Properties predicted by machine learning for known or invented materials (not simulated directly)

Within ML-r2SCAN with HSE06's shift, a-La$_{21}$As$_{16}$Te$_{38}$S$_{25}$ (at.%) (remark: a learned potential made the glass; this method failed a lab check) is found to have a predicted E$_{g}$ (Tauc) of 1.26 eV.